Predictions of a model fitted to DFT for materials that may not exist (not calculations)

formula, symmetry, system, theory, remark, (0/1+) donor level above the valence band [eV]
In4SnSe4, Pa-3, Se vacancy, ML-HSE06, further charges may be stable, 0.8
ordered In0.5Ga0.5N, I-42d, Ga-site Si, ML-r²SCAN with HSE06 band edges, further charges may be stable, 1.5
ordered Cd0.5Zn0.5Te, P-4m2, interstitial Te, ML-HSE06, further charges may be stable, 0.3
AgLaO2, R-3m, Ag-site Al, ML-HSE06, further charges may be stable, 2.4